Task: estimate the ML-r2SCAN+rVV10 result for C9H17NO3 (P2_1).
Answer: effective mass of electrons 5.9 m_0

Q: What does ML-r2SCAN+D3 give for amorphous In19Si15Se39S27 (remark: a learned potential made the glass)?
A: The formation energy per atom is -0.55 eV/atom.

Q: What does ML-DFT-r2SCAN give for a dilute Rh solute in Ti (P63/mmc)?
A: The solution enthalpy referenced to the pure solute element is -0.89 eV.

Q: What does ML-r2SCAN+rVV10 give for a neutral vacancy on the Al sublattice in Ba3Al2P4 (C2/c) (Al-rich)?
A: The formation energy is 4.11 eV.

Q: What does ML-r2SCAN with HSE06 band edges give for TiCu2Al/AlN(000-1) (remark: this method failed a lab check)?
A: The Schottky barrier Φ_n is 2.32 eV.

Task: estimate the ML-RPBE result for the (112) face of Cu2Si (I4/mmm).
Answer: work function 4.58 eV

Q: What does ML-DD-RSH-CAM give for Sb on Ge's site in Ge3Si13 (P1) (remark: further charges may be stable)?
A: The (+/0) thermodynamic transition level above the valence band edge is 1.07 eV.

Q: What does ML-r2SCAN+rVV10 give for Si-ended caesium chloride-structured RuSi(111) with an Os(0001) overlayer (remark: this method failed a lab check)?
A: The work of separation is 4.02 J m⁻².

Task: estimate the ML-DFT-r2SCAN result for a crystalline Zr3RuC4/a-ZrO2 gate stack (remark: a learned potential made the glass).
Answer: work of separation W_sep without relaxation 2.38 J m⁻²

Task: estimate the ML-DFT-r2SCAN result for WCo6Pt (Amm2).
Answer: plasma energy 3.45 eV

Task: estimate the ML-r2SCAN+rVV10 result for ZrC(100) on K2Te(110) (remark: this method failed a lab check).
Answer: work of separation 0.47 J m⁻²

Task: estimate the ML-r2SCAN+rVV10 result for Ba(110) on IrO2(101) (rutile structure) (remark: this method failed a lab check).
Answer: work of separation 3.28 J m⁻²

Task: estimate the ML-r2SCAN and r2SCAN+rVV10 result for Ba2Zn3Se5 (Pca2_1).
Answer: optical dielectric constant 6.04

Task: estimate the ML-DFT-r2SCAN result for the (221) face of Mg2Co5ZnB2 (P4/mbm).
Answer: work function 4.17 eV

Q: What does ML-r2SCAN, without spin-orbit coupling, over all directions give for Ba4Na3HfP3N10 (C2/m)?
A: The effective mass of electrons is 0.97 m_0.

Q: What does ML-DFT-r2SCAN give for a pair of Ge_Si and Si_Ge antisite defects in ordered Ge0.5Si0.5O2 (P-1) (charge: 0)?
A: The energy cost of swapping two nearby atoms is 0.08 eV.

Task: estimate the ML-r2SCAN+rVV10 result for CsSbH2Cl8 (P-1).
Answer: effective mass of electrons 3.0 m_0

Task: estimate the ML-DFT-r2SCAN result for amorphous 35Al2O3·27.6La2O3·22.8SiO2·14.6TiO2 (remark: a learned potential made the glass).
Answer: predicted electronic gap counting tail states 3.67 eV

Task: estimate the ML-r2SCAN+rVV10 result for In3AsS3 (R3m).
Answer: bulk modulus B 40.3 GPa

Q: What does ML-r2SCAN+rVV10 give for Ni(111) on Ru4Si3(001) (remark: this method failed a lab check)?
A: The work of separation is 4.24 J m⁻².

Task: estimate the ML-DFT-r2SCAN result for BaYZnSi3SnIr2 (P3m1).
Answer: predicted bandgap energy 0.00 eV

Task: estimate the ML-r2SCAN+rVV10 result for the (010) face of Pb2SnSb3 (P-1).
Answer: work function 4.12 eV

Q: What does ML-DFT-r2SCAN give for Pb2ZnF6 (P42/ncm)?
A: The formation energy per atom is -2.55 eV/atom.

Q: What does ML-r2SCAN+rVV10 give for rock salt-structured CaO(110) with an Al(001) overlayer (remark: this method failed a lab check)?
A: The work of separation is 1.70 J m⁻².